# Output of a DFT surrogate for real and hypothetical materials

According to ML-r2SCAN+rVV10 with HSE06 band edges, orthorhombic GeSe(001) on cubic NaCl(100) has a VBM of GeSe relative to NaCl of 2.8 eV.

At the ML-r2SCAN+rVV10 with HSE06 band edges level, F-43m BP(100) on Pbca PdSe2(001) shows a VBM of BP relative to PdSe2 of -0.5 eV.

At the ML-r2SCAN+rVV10 with HSE06 band edges level, cubic Na2Se(110) on rhombohedral SnSb2Te4(0001) shows a VBM of Na2Se relative to SnSb2Te4 of -0.8 eV.

According to ML-r2SCAN+rVV10 with HSE06 band edges, cubic AlP(111)A on α-Li2O(111) has a VBM of AlP relative to Li2O of 2.7 eV.

At the ML-r2SCAN+rVV10 with HSE06 band edges level, orthorhombic ThSe2(001) on cubic CdTe(111)A, coincidence cell 3 shows a VBM of ThSe2 relative to CdTe of -0.1 eV.

According to ML-r2SCAN+rVV10 with HSE06 band edges, orthorhombic Sb2S3(100) on antiferroelectric PbZrO3(001) has a VBM of Sb2S3 relative to PbZrO3 of 0.8 eV.

At the ML-r2SCAN+rVV10 with HSE06 band edges level, Fm-3m LiCl(100) on R-3c IrF3(10-11), fit 2 shows a VBM of LiCl relative to IrF3 of -1.6 eV.

According to ML-r2SCAN+rVV10 with HSE06 band edges, hexagonal MoTe2(0001) on cubic GaAs(111)A, coincidence cell 3 has a VBM of MoTe2 relative to GaAs of -0.7 eV.

At the ML-r2SCAN+rVV10 with HSE06 band edges level, cubic BaSe(100) on rhombohedral RbLuS2(10-14) shows a VBM of BaSe relative to RbLuS2 of 0.2 eV.

According to ML-r2SCAN+rVV10 with HSE06 band edges, cubic BP(100) on tetragonal RbAlF4(001) has a VBM of BP relative to RbAlF4 of 1.6 eV.

At the ML-r2SCAN+rVV10 with HSE06 band edges level, orthorhombic SrCaGe(100) on TiO2(100) [P4_2/mnm] shows a VBM of SrCaGe relative to TiO2 of 3.0 eV.

At the ML-r2SCAN+rVV10 with HSE06 band edges level, orthorhombic perovskite YScO3(001) on cubic SiGe(110) shows a VBM of YScO3 relative to SiGe of -3.7 eV.

According to ML-r2SCAN+rVV10 with HSE06 band edges, R-3 CaSnO3(01-12) on P-3m1 CaMg2N2(0001) has a VBM of CaSnO3 relative to CaMg2N2 of -2.8 eV.

At the ML-r2SCAN+rVV10 with HSE06 band edges level, B1 LiF(100) on cubic ZrO2(111) shows a VBM of LiF relative to ZrO2 of -2.5 eV.

According to ML-r2SCAN+rVV10 with HSE06 band edges, rhombohedral IrF3(10-11) on tetragonal AlInP2(100) [zincblende (110)] has a VBM of IrF3 relative to AlInP2 of -0.6 eV.

According to ML-r2SCAN+rVV10 with HSE06 band edges, cubic MgSe(100) on rhombohedral NaHoS2(10-14) (remark: 4f levels left out) has a VBM of MgSe relative to NaHoS2 of 0.6 eV.

At the ML-r2SCAN+rVV10 with HSE06 band edges level, tetragonal ScPO4(100) on rhombohedral RbPrSe2(10-14) (remark: 4f levels left out) shows a VBM of ScPO4 relative to RbPrSe2 of -3.3 eV.

At the ML-r2SCAN+rVV10 with HSE06 band edges level, cubic CsCl(110) on Ba2MgO3(010) [C2/c], coincidence cell 2 shows a VBM of CsCl relative to Ba2MgO3 of -2.1 eV.

According to ML-r2SCAN+rVV10 with HSE06 band edges, cubic Ge(111) on tetragonal SrHBr(001) has a VBM of Ge relative to SrHBr of 2.3 eV.

According to ML-r2SCAN+rVV10 with HSE06 band edges, monoclinic Nb2O5(001) on tetragonal Ba2PbO4(001) has a VBM of Nb2O5 relative to Ba2PbO4 of -0.6 eV.

At the ML-r2SCAN+rVV10 with HSE06 band edges level, Fm-3m CaF2(111) on P-3m1 Ge2Sb2Te5(0001) shows a VBM of CaF2 relative to Ge2Sb2Te5 of -5.0 eV.

According to ML-r2SCAN+rVV10 with HSE06 band edges, rhombohedral Sr3P2O8(0001) on rhombohedral CaGa2As2(10-14) has a VBM of Sr3P2O8 relative to CaGa2As2 of -4.9 eV.

According to ML-r2SCAN+rVV10 with HSE06 band edges, rhombohedral KNdTe2(0001) on cubic Rb2S(111) (remark: 4f levels left out) has a VBM of KNdTe2 relative to Rb2S of 0.7 eV.

At the ML-r2SCAN+rVV10 with HSE06 band edges level, Fm-3m HgF2(111) on Cm B4C(010) shows a VBM of HgF2 relative to B4C of -1.4 eV.